Machine-learning estimates, not calculations

crystal & theory & interfacial work of separation [J m-2] \\
\hline
Hf2S(10-12) [P63/mmc]/Co(100) [Fm-3m] interface & ML-predicted r2SCAN+rVV10 & 3.73 \\
HfGe2(021) [Cmcm]/Ta3S2(010) [Aem2] interface & ML-predicted r2SCAN+rVV10 & 0.46 \\